Rough figures, taken from calculations and perturbed at random.

System: Au solute in Ta at 650 K; functional: approximate DFT-r2SCAN; grain boundary segregation free energy: about -0.2 eV.
The short answer is that the approximate DFT-HSE06 segregation energy from bulk GaN for the chlorine interstitial at the interface between In$_{0.25}$Ga$_{0.75}$N and the GaN(0001) substrate (incorporated dose: 2.85x10^14 at/cm2) is -1.07 eV.
For a system consisting of sample 2 of the a-Ti$_{0.33}$(Si,Ge)0.67/Si$_{0.5}$Ge$_{0.5}$ contact stack with As in place of Ge in the film (site 5, coordination shell of 5 Ti, 1 Ge and 1 Si), the approximate r²SCAN (VASP, unrelaxed, cells: 4, k points: 2) dopant segregation energy referenced to the bulk is about -0.55 eV.
Modelling the β-BiF$_3$(100)/orthorhombic GaO$_2$H(100) interface with approximate r²SCAN+rVV10 with HSE06 band edges, one finds that the VBO (BiF$_3$ relative to GaO$_2$H) is about -0.4 eV.
